Surrogate-model predictions

1. bcc columbium (#229), Vac_Nb-mediated Se_Nb diffusion: surrogate DFT (r2SCAN) migration barrier 1.11 eV
2. rhombohedral lanthanum aluminum oxide, Vac_O–Ta_La complex: ML-hybrid DFT (HSE06) binding energy (positive if they attract) (Ta_La(0) + v_O(0) → Ta_La–v_O(0)) 0.52 eV
3. rutile germanium oxide (#136), Coᵢ–Ga_Ge complex: estimated hybrid DFT (HSE06) (remark: shallow levels aren't counted) transition level below conduction band (+2/+1) 2.77 eV
4. tetragonal zirconium oxide (#137), Mn interstitial migration, doubly positive: ML-estimated hybrid DFT (HSE06) migration barrier 2.15 eV
5. zinc-blende indium monophosphide, Feᵢ–Cu_In complex: ML-predicted hybrid DFT (HSE06) binding energy (positive if they attract) (Cu_In(-2) + Fe_i(+1) → Cu_In–Fe_i(-1)) 1.08 eV
6. cuprite dicopper oxide (#224), Ag interstitial migration, singly positive: ML-estimated DFT (r2SCAN) migration barrier 0.29 eV
7. HfO2 (Pca21), Ba on Hf's site next to C on Hf's site: ML-predicted hybrid DFT (HSE06) binding energy (positive if they attract) (Ba_Hf(-2) + C_Hf(-5) → Ba_Hf–C_Hf(-7)) -0.41 eV
8. wurtzite AlN (P63mc), Si on Al's site next to Sr on Al's site: surrogate hybrid DFT (HSE06) binding energy (positive if they attract) (Si_Al(+1) + Sr_Al(+1) → Si_Al–Sr_Al(+2)) -0.02 eV
9. zinc-blende boron nitride, F_N–Ag_B complex: ML-hybrid DFT (HSE06) binding energy (positive if they attract) (Ag_B(-2) + F_N(+2) → Ag_B–F_N(0)) 4.81 eV
10. beta-trisilicon tetranitride, Nb_Si–Ga_Si complex: surrogate hybrid DFT (HSE06) binding energy (positive if they attract) (Ga_Si(-1) + Nb_Si(-1) → Ga_Si–Nb_Si(-2)) -0.49 eV
11. alpha-germanium, Oᵢ–Zn_Ge complex: ML-predicted hybrid DFT (HSE06) binding energy (positive if they attract) (Zn_Ge(-2) + O_i(0) + h⁺ → Zn_Ge–O_i(-1)) 0.13 eV
12. cubic calcium difluoride (#225), La_Ca–Ag_Ca complex: ML-estimated hybrid DFT (HSE06) (remark: shallow levels aren't counted) transition level above valence band (+1/0) 1.86 eV
13. MgO (Fm-3m), B on Mg's site next to Sn on Mg's site: ML-hybrid DFT (HSE06) binding energy (positive if they attract) (B_Mg(0) + Sn_Mg(0) → B_Mg–Sn_Mg(0)) 1.67 eV
14. cubic indium sesquioxide, Vac_In–Hf_In complex: estimated hybrid DFT (HSE06) binding energy (positive if they attract) (Hf_In(+1) + v_In(0) → Hf_In–v_In(+1)) 0.49 eV
15. hexagonal lanthanum(III) oxide (#164), P_O–Ge_La complex: estimated hybrid DFT (HSE06) binding energy (positive if they attract) (Ge_La(-1) + P_O(-1) → Ge_La–P_O(-2)) 1.21 eV
16. alpha-quartz SiO2 (P3221), Sc on Si's site next to interstitial Be: ML-estimated hybrid DFT (HSE06) binding energy (positive if they attract) (between neutral defects) 4.54 eV